Formula; Functional; Remark; Density [g/cm³]
amorphous Cr–Fe–B (48 at.% Cr, 41 at.% Fe and 11 at.% B); ML-DFT-r2SCAN; a learned potential made the glass; 6.99
amorphous Sn–Se (42 at.% Sn and 58 at.% Se); ML-r²SCAN+rVV10; a learned potential made the glass; 5.31